Estimated by a model fitted to DFT

crystal; functional; remark; W_sep [J/m²]
hexagonal Ti3SiC2(0001)/hexagonal GaN(0001)A stack; estimated r2SCAN+rVV10; this method failed a lab check: work of separation; 4.61
Hf(0001)–NaCl(110) (rock salt structure) interface; estimated r2SCAN+rVV10; this method failed a lab check: a work of adhesion's change between two substrates; 0.76
cubic Cu(100)/tetragonal K2MgH4(001) stack; estimated r2SCAN+rVV10; this method failed a lab check: work of separation; 0.67
orthorhombic SrSn(010)/tetragonal In(101) stack; estimated r2SCAN+rVV10; -; 0.96